ML-DFT-r2SCAN gives Zr₂CoZn₃ (P6₃/mmc, no. 194) a hydrostatic bulk modulus of 119 GPa.

ML-DFT-r2SCAN predicts that MgRh3Sc (Pm-3m) has a hydrostatic bulk modulus of 159 GPa.

ML-DFT-r2SCAN predicts that Al₃CuNi₂₈Sb₈As₆P₂ (P2₁/c, no. 14) has a hydrostatic bulk modulus of 135 GPa.

ML-DFT-r2SCAN gives SrV₂O₆ (strontium metavanadate) (P3̄1m, no. 162) a hydrostatic bulk modulus of 102 GPa.

ML-r²SCAN+rVV10 gives C4H6CuN8 (P21/c) a hydrostatic bulk modulus of 15 GPa.

ML-r²SCAN+U gives Ca₂Fe₅Pb₂O₁₄ (P4/mmm, no. 123) a hydrostatic bulk modulus of 161 GPa.

ML-DFT-r2SCAN gives NaVCo3Si2Rh2 (C222) a hydrostatic bulk modulus of 122 GPa.

ML-DFT-r2SCAN gives V₅RhPt₄ (P4/mmm, no. 123) a hydrostatic bulk modulus of 220 GPa.

ML-DFT-r2SCAN predicts that C₄Mg₃Sn (I4₁/acd, no. 142) has a hydrostatic bulk modulus of 97 GPa.

ML-DFT-r2SCAN predicts that Cs₂AlF₅ (cesium pentafluoroaluminate) (I4/mcm, no. 140) has a hydrostatic bulk modulus of 26 GPa.

ML-DFT-r2SCAN predicts that BaCa₇Ti₈O₂₄ (Pm3̄m, no. 221) has a hydrostatic bulk modulus of 197 GPa.

ML-DFT-r2SCAN predicts that CoZr3Se6 (R-3) has a hydrostatic bulk modulus of 54 GPa.

ML-DFT-r2SCAN predicts that CaGa₂O₄ (calcium gallate) (Pnma, no. 62) has a hydrostatic bulk modulus of 187 GPa.

ML-DFT-r2SCAN predicts that Al₁₂OsRuPt₁₀ (P2/m, no. 10) has a hydrostatic bulk modulus of 204 GPa.

ML-DFT-r2SCAN gives Sr2Ca2Al9Cu9Pt6 (Imm2) a hydrostatic bulk modulus of 108 GPa.

ML-DFT-r2SCAN predicts that Zr₈Pd₃Cu (P4/mmm, no. 123) has a hydrostatic bulk modulus of 126 GPa.

ML-r²SCAN+rVV10 gives C₁₀H₉SeO₆Zn (P1̄, no. 2) a hydrostatic bulk modulus of 13 GPa.

ML-DFT-r2SCAN gives SrNbO₂N (strontium niobium oxynitride) (Pmc2₁, no. 26) a hydrostatic bulk modulus of 133 GPa.

ML-DFT-r2SCAN predicts that Ti₂FePtP₂ (I4̄2d, no. 122) has a hydrostatic bulk modulus of 196 GPa.

ML-DFT-r2SCAN predicts that BaAg₂TiO₄ (I222, no. 23) has a hydrostatic bulk modulus of 77 GPa.

ML-DFT-r2SCAN predicts that K₆Gd₃Nb₉Ge₂O₂₅ (Fdd2, no. 43) has a hydrostatic bulk modulus of 122 GPa.

ML-DFT-r2SCAN predicts that Zr₇Sc₂₁Pd₉Pt₃ (P6₃mc, no. 186) has a hydrostatic bulk modulus of 96 GPa.

ML-DFT-r2SCAN gives Pr₃Sb₅O₁₂ (I4̄3m, no. 217) a hydrostatic bulk modulus of 64 GPa.

ML-DFT-r2SCAN gives Ac₃TaO₇ (Cmcm, no. 63) a hydrostatic bulk modulus of 131 GPa.

ML-DFT-r2SCAN predicts that Pb₃NbS₆ (P6₃22, no. 182) has a hydrostatic bulk modulus of 40 GPa.

ML-DFT-r2SCAN gives YbCa₃ (P6₃/mmc, no. 194) a hydrostatic bulk modulus of 17 GPa.

ML-r²SCAN+rVV10 gives TeCuSe₆ (C2/m, no. 12) a hydrostatic bulk modulus of 25 GPa.

ML-DFT-r2SCAN gives Sr₃OAu₂ (Pmc2₁, no. 26) a hydrostatic bulk modulus of 43 GPa.

ML-DFT-r2SCAN predicts that ZrMg₃GeC₄ (Cm, no. 8) has a hydrostatic bulk modulus of 110 GPa.

ML-DFT-r2SCAN gives Li₈Bi₂SeO₁₀ (C2/m, no. 12) a hydrostatic bulk modulus of 75 GPa.

ML-DFT-r2SCAN predicts that Ca₂AuGa₃ (P4/mmm, no. 123) has a hydrostatic bulk modulus of 55 GPa.

ML-DFT-r2SCAN predicts that RhEr₄Al₁₅ (R3̄m, no. 166) has a hydrostatic bulk modulus of 93 GPa.